Estimates, from a fitted model

For each compound: ML-estimated Debye temperature [K]; ML-estimated shear modulus μ [GPa]; ML-estimated Vickers hardness H_V [GPa]; ML-estimated formation enthalpy [eV/atom]
Mn2.92Ge1.0098Sn0.0102Te2: 209 21.7 2.02 -0.32
YNiS3 (space group C2/m, no. 12): 333 36.5 3.56 -1.37
SPtGe: 360 79 10.2 -0.69
As5Sn2Al: 251 29.6 3.07 -0.19
Mn2.1V0.8Al: 500 80 7.5 -0.34
Ce2.15Ir4.85Rh0.15Se2: 205 51 5.6 -0.86
V5KS8: 345 35.1 4.31 -1.16
C2PrLi: 383 46.8 6.3 -0.31
ZnP3Ge2 (space group Cc, no. 9): 417 49.3 9.1 -0.22
Ni2Sn: 309 49.5 3.99 -0.23
Bi2Rh2.1Ni1.4S2: 184 26.4 2.92 -0.37
Gd0.85Y0.15B0.35Pd3: 263 49.7 4.17 -0.80
Pt3.8Rh2.2: 325 103 0.86 0.01
ZnBi1.9Sb0.1O6: 365 57 6.0 -1.12
Br3Tl: 104 5.7 0.394 -0.58
Sb2CPd: 214 29.2 4.08 0.07